Machine-learning estimates, not calculations

estimated hybrid DFT (HSE06) gives a defect pair of a vanadium interstitial defect and a Ni interstitial defect in zinc-blende ZnS a complex binding energy (energy released on pairing) for neutral defects of 0.5 eV.
surrogate HSE06 predicts that B on Ga's site next to Ti on Ga's site in wurtzite GaN (P63mc) has a binding energy in the neutral charge state of 0.15 eV.
estimated HSE06 predicts that N on O's site next to Ta on Al's site in α-Al2O3 has a binding energy (positive if they attract) (between neutral defects) of 4.08 eV.
estimated HSE06 gives the N_Al-Si_Al complex in wurtzite AlN a stabilization energy of the pair in N_Al(+2) + Si_Al(+1) → N_Al–Si_Al(+3) of -0.76 eV.
surrogate HSE06 predicts that one N atom in place of a host C atom paired with Au occupying one C site at nearest-neighbour distance in 4H-SiC has a charge-conserving binding energy for Au_C(-1) + N_C(+1) → Au_C–N_C(0) of 0.98 eV.
ML-HSE06 gives the P_Hf substitutional defect next to the S_O substitutional defect in monoclinic HfO2 (P21/c) a binding energy at E_F = the host's own trapped hole's level of 0.14 eV.
surrogate HSE06 predicts that a nearest-neighbor pair of N on the P site and substitutional Ga on the P sublattice in zinc-blende InP (F-43m) has a binding energy for all-neutral constituents of 0.38 eV.
ML-predicted HSE06 gives a Hf atom occupying a Si site paired with substitutional In on the Si sublattice in β-Si3N4 a binding energy (positive if they attract) (Hf_Si(0) + In_Si(+1) → Hf_Si–In_Si(+1)) of 0.14 eV.
ML-predicted HSE06 predicts that P substituting for Si and the Be_Si substitutional defect on neighbouring sites in hafnon, HfSiO4 has a charge-conserving binding energy for Be_Si(-2) + P_Si(+1) → Be_Si–P_Si(-1) of 0.63 eV.
ML-HSE06 gives gallium substituting for fluorine paired with substitutional silicon on the calcium sublattice in fluorite CaF2 a binding energy in the neutral charge state of 3.21 eV.
estimated HSE06 predicts that a Cl_i interstitial beside a N atom occupying a C site in cubic diamond (C) has an association energy for N_C(+1) + Cl_i(0) → N_C–Cl_i(+1) of 2.02 eV.
ML-HSE06 predicts that Na at an interstitial site immediately neighbouring the Sb_Ge substitutional defect in diamond-cubic Ge has a neutral binding energy of -0.03 eV.